Formula  Space group  Case  Method  Remark  Result
HfO2 with a Cr3Ag overlayer, interfacial oxygen 7 nm⁻²  -  -  ML-DFT (r2SCAN)  a learned potential made the glass  work of adhesion W_ad for rigid separation 2.4 J m-2
MnGaO3  C2/m  Mn and O on each other's sites, charge: 0  ML-DFT (r2SCAN)  -  swap energy ΔE_swap for two nearby atoms 8.5 eV
Al1 Nd3 Se6  Cmc21, orthorhombic  -  ML-DFT (r2SCAN)  -  enthalpy of formation -1.9 eV/atom
P  R-3m, rhombohedral  single cobalt impurity atom  ML-r2SCAN+rVV10  -  E_sol relative to the pure solute element 0.7 eV